Machine-learning estimates for known or invented materials:

- non-crystalline Ge$_{0.88}$Ta$_{0.12}$O$_{2.06}$: ML-DFT-HSE06 (remark: a learned potential made the glass) predicted band gap E$_g$ including band-tail states 4.90 eV
- amorphous Si67Al19Y14 oxynitride with 20% N: ML-DFT-r2SCAN (remark: a learned potential made the glass) predicted band gap E$_g$ including band-tail states 3.79 eV
- non-crystalline Si$_{0.69}$Al$_{0.31}$O$_{1.845}$: ML-DFT-r2SCAN (remark: a learned potential made the glass) predicted band gap E$_g$ including band-tail states 4.81 eV
- non-crystalline Ge$_{32}$Se$_{13}$Si$_{19}$Te$_{36}$: ML-DFT-HSE06 (remark: a learned potential made the glass) predicted bandgap energy with band tails omitted 1.52 eV
- non-crystalline Ga$_{15}$Ge$_{23}$S$_{34}$Te$_{28}$: ML-DFT-HSE06 (remark: a learned potential made the glass) predicted bandgap energy with band tails omitted 1.78 eV
- non-crystalline Ge$_{21}$Se$_6$Te$_{73}$: ML-DFT-HSE06 (remark: a learned potential made the glass) predicted bandgap energy with band tails omitted 1.31 eV
- non-crystalline Sb$_{14}$Se$_{86}$: ML-r²SCAN+D3 (remark: a learned potential made the glass) predicted bandgap energy with band tails omitted 1.24 eV
- non-crystalline Y$_{0.5}$Si$_{0.44}$Ti$_{0.06}$O$_{1.75}$: ML-DFT-r2SCAN (remark: a learned potential made the glass) predicted band gap E$_g$ including band-tail states 3.69 eV
- non-crystalline Si$_{0.48}$Y$_{0.3}$La$_{0.22}$O$_{1.74}$: ML-DFT-HSE06 (remark: a learned potential made the glass) predicted band gap E$_g$ including band-tail states 5.72 eV
- amorphous Sb8Ga12Si4S69Te7: ML-DFT-HSE06 (remark: a learned potential made the glass) predicted bandgap energy with band tails omitted 1.91 eV
- non-crystalline As$_{14}$Ge$_{14}$Se$_{72}$: ML-DFT-HSE06 (remark: a learned potential made the glass) predicted bandgap energy with band tails omitted 2.34 eV
- amorphous Ga26Ta18S28Se28: ML-r²SCAN+D3 (remark: a learned potential made the glass) predicted bandgap energy with band tails omitted 1.96 eV
- non-crystalline Al$_{0.51}$Mg$_{0.38}$Sr$_{0.11}$O$_x$N$_y$ (N/(N+O) = 0.2): ML-DFT-HSE06 (remark: a learned potential made the glass) predicted band gap E$_g$ including band-tail states 3.64 eV
- amorphous As78Al22 oxide: ML-DFT-r2SCAN (remark: a learned potential made the glass) predicted band gap E$_g$ including band-tail states 3.43 eV
- amorphous As79Sr13Ta8 oxynitride with 11% N: ML-DFT-r2SCAN (remark: a learned potential made the glass) predicted band gap E$_g$ including band-tail states 2.86 eV
- non-crystalline Si$_{0.51}$Ta$_{0.26}$Mg$_{0.23}$O$_x$N$_y$ (N/(N+O) = 0.2): ML-DFT-HSE06 (remark: a learned potential made the glass) predicted band gap E$_g$ including band-tail states 3.91 eV
- non-crystalline Te$_{0.75}$Zr$_{0.25}$: ML-r²SCAN+D3 (remark: a learned potential made the glass) predicted bandgap energy with band tails omitted 1.17 eV
- amorphous Mg57Si43 oxynitride with 39% N: ML-DFT-r2SCAN (remark: a learned potential made the glass) predicted band gap E$_g$ including band-tail states 3.02 eV
- non-crystalline Ge$_9$P$_{60}$Se$_{31}$: ML-r²SCAN+D3 (remark: a learned potential made the glass) predicted bandgap energy with band tails omitted 1.55 eV
- non-crystalline Si$_{0.44}$Ta$_{0.41}$Al$_{0.15}$O$_{2.13}$: ML-DFT-r2SCAN (remark: a learned potential made the glass) predicted band gap E$_g$ including band-tail states 3.80 eV
- non-crystalline As$_{11}$S$_{80}$Si$_9$: ML-r²SCAN+D3 (remark: a learned potential made the glass) predicted bandgap energy with band tails omitted 2.43 eV
- non-crystalline Si$_{0.66}$Sc$_{0.34}$O$_{1.83}$: ML-DFT-HSE06 (remark: a learned potential made the glass) predicted band gap E$_g$ including band-tail states 5.62 eV
- non-crystalline Si$_{0.6}$Y$_{0.25}$Al$_{0.15}$O$_x$N$_y$ (N/(N+O) = 0.24): ML-DFT-HSE06 (remark: a learned potential made the glass) predicted band gap E$_g$ including band-tail states 4.67 eV
- non-crystalline Al$_{0.47}$Ga$_{0.42}$Sr$_{0.05}$Sc$_{0.06}$O$_x$N$_y$ (N/(N+O) = 0.19): ML-DFT-r2SCAN (remark: a learned potential made the glass) predicted band gap E$_g$ including band-tail states 2.92 eV